* GaTaTe$_{2}$ [P$\bar{6}$m2], Va$_\text{Te}^{0}$ defect, tellurium chemical potential at its upper limit: ML-r2SCAN+rVV10 defect formation energy 2.56 eV
* Cs$_{4}$Ac$_{3}$LaS$_{8}$ [R$\bar{3}$m], Va$_\text{S}^{0}$ defect, sulfur chemical potential at its upper limit: ML-r2SCAN+rVV10 defect formation energy 5.29 eV